# Neural-network predictions for materials that may not exist (not first-principles results)

Calculations on MgNb2O6(100) [Pbcn] with a BeSe(110) [F-43m] overlayer with ML-r2SCAN+rVV10 (remark: this method failed a lab check) yield a work of separation of 0.79 J/m². Calculations on C2/c BiVO4(11-1) on Fm-3m Pt(111), fit 2 with ML-r2SCAN+rVV10 (remark: this method failed a lab check) yield a work of separation of 1.11 J/m². Calculations on W5Si3(101) [I4/mcm] with a Ni3Sn4(100) [C2/m] overlayer with ML-r2SCAN+rVV10 (remark: this method failed a lab check) yield a work of separation of 3.63 J/m². Calculations on Fm-3m BaSe(100) on F-43m NbRuSb(110) with ML-r2SCAN+rVV10 (remark: this method failed a lab check) yield a work of separation of 0.97 J/m². Calculations on SnO2(100) [P42/mnm] with a Pt(111) [Fm-3m] overlayer with ML-r2SCAN+rVV10 (remark: this method failed a lab check) yield a work of separation of 1.46 J/m². Calculations on Pm-3m NdCd(111) on Pm-3m FeCo(110) with ML-r2SCAN+rVV10 (remark: this method failed a lab check) yield a work of separation of 2.73 J/m². With ML-r2SCAN+rVV10, we obtain for P21/m MoTe2(001) on P-43m Cu3VSe4(110), fit 2 (remark: this method failed a lab check) a work of separation of 0.43 J/m². With ML-r2SCAN+rVV10, we obtain for SrHfO3(010) [Pnma] with a ZrSi2(010) [Cmcm] overlayer (remark: this method failed a lab check) a work of separation of 1.84 J/m². Calculations on Zr9S2(001) [I41/amd] with a BaAu2P4(011) [Fddd] overlayer with ML-r2SCAN+rVV10 (remark: this method failed a lab check) yield a work of separation of 3.33 J/m². Calculations on InTaO4(010) [P2/c] with an YNi2(110) [Fd-3m] overlayer with ML-r2SCAN+rVV10 (remark: this method failed a lab check) yield a work of separation of 2.67 J/m². With ML-r2SCAN+rVV10, we obtain for W(110) [Pm-3n] with a BeS(110) [F-43m] overlayer (remark: this method failed a lab check) a work of separation of 2.10 J/m². Calculations on P(010) [Cmce] with a PtAs2(100) [Pa-3] overlayer with ML-r2SCAN+rVV10 (remark: this method failed a lab check) yield a work of separation of 0.55 J/m².